Surrogate-model predictions

crystal  space group  system  theory  remark  result
polar orthorhombic HfO2  Pca21  Si on Hf's site next to Te on O's site  ML-predicted HSE06  -  energy gain upon Si_Hf(0) + Te_O(+2) → Si_Hf–Te_O(+2) 2.35 eV
monoclinic ZrO2  -  substitutional Ba on the Zr sublattice next to Sb in place of one Zr atom  surrogate HSE06  -  energy gain upon Ba_Zr(+1) + Sb_Zr(+1) → Ba_Zr–Sb_Zr(+2) 0.34 eV
Al2O3  -  Li(Al) diffusing via V(Al) in the -5 charge state, θ-phase  surrogate r2SCAN  -  migration energy 2.18 eV
4H-SiC  -  extra, interstitial carbon atom beside fluorine substituting for silicon  ML-HSE06  shallow levels aren't counted  transition level above valence band (0/-1) 1.88 eV